film of crystalline Au3Mo on a-SiO2 by ML-r²SCAN (remark: a learned potential made the glass) => unrelaxed work of separation 0.4 J/m2
MgZn on amorphous ZrO2 with 2 O/nm² between them by ML-r²SCAN (remark: a learned potential made the glass) => unrelaxed work of separation 2.9 J/m2
crystalline MoZrN2 on amorphous Al2O3 with 2 O/nm² between them by ML-r²SCAN (remark: a learned potential made the glass) => unrelaxed work of separation 3.6 J/m2
crystalline VWN2 on amorphous HfSiO4 with 2 O/nm² between them by ML-r²SCAN (remark: a learned potential made the glass) => unrelaxed work of separation 1.9 J/m2
film of BaPt on a-ZrO2 by ML-r²SCAN (remark: a learned potential made the glass) => unrelaxed work of separation 2.0 J/m2
film of Pt3V on a-SiO2 by ML-r²SCAN (remark: a learned potential made the glass) => unrelaxed work of separation 0.6 J/m2
film of crystalline Mo3Ta on a-ZrO2, with 4.5 O/nm² at the interface by ML-r²SCAN (remark: a learned potential made the glass) => unrelaxed work of separation 3.1 J/m2
film of Sr3Hf on a-SiO2 by ML-r²SCAN (remark: a learned potential made the glass) => unrelaxed work of separation 3.1 J/m2
film of AlTc on a-ZrO2 by ML-r²SCAN (remark: a learned potential made the glass) => unrelaxed work of separation 2.4 J/m2
film of largely disordered La on a-ZrO2 by ML-r²SCAN (remark: a learned potential made the glass) => unrelaxed work of separation 4.2 J/m2
film of Sr3Mg on a-SiO2 by ML-r²SCAN (remark: a learned potential made the glass) => unrelaxed work of separation 3.0 J/m2
film of Y3Ta on a-HfO2 by ML-r²SCAN (remark: a learned potential made the glass) => unrelaxed work of separation 3.8 J/m2
film of crystalline SnN on a-HfSiO4 by ML-r²SCAN (remark: a learned potential made the glass) => unrelaxed work of separation 0.6 J/m2
Ir3Sb on amorphous Al2O3 with 4.5 O/nm² between them by ML-r²SCAN (remark: a learned potential made the glass) => unrelaxed work of separation 1.7 J/m2
Ba3Pb on amorphous Al2O3 by ML-r²SCAN (remark: a learned potential made the glass) => unrelaxed work of separation 2.2 J/m2
film of Pd3Rh on a-SiO2 by ML-r²SCAN (remark: a learned potential made the glass) => unrelaxed work of separation 0.5 J/m2